Rough figures, taken from calculations and perturbed at random.

In this work, the association energy for neutral defects (positive if bound) for a vacancy of Si next to interstitial H in alpha-quartz SiO2 (P3221) at the approximate HSE06 level is about 4.87 eV.
The approximate HSE06 prediction for the association energy for neutral defects (positive if bound) of Ge on Zr's site next to Hf on Zr's site in monoclinic ZrO2 (P21/c) is about -0.72 eV.
Property: association energy for neutral defects (positive if bound); system: the Si_{In}–N_{P} pair in indium monophosphide; approximate HSE06 value: about 0.03 eV.
Note on the S_{Si}–C_{Si} pair in elemental silicon: association energy for neutral defects (positive if bound) with approximate HSE06 is about 1.6 eV.
Note on the Sn_{Ga}–S_{N} pair in gallium mononitride: association energy for neutral defects (positive if bound) with approximate HSE06 is about -0.48 eV.
When Al on Ti's site next to a vacancy of O in rutile TiO2 (P42/mnm) (remark: sensitive to the host's soft mode) is treated with approximate HSE06, the association energy for neutral defects (positive if bound) is 2.81 eV.
At the approximate HSE06 level, the association energy for neutral defects (positive if bound) for the V_{F}–La_{Ca} pair in calcium difluoride (Fm-3m) is about 0.99 eV.
The short answer is that the approximate HSE06 association energy for neutral defects (positive if bound) for the Sn_{Ga}–Li_{Zn} pair in indium gallium zinc oxide (P2/m, ordered alloy) is about 2.8 eV.
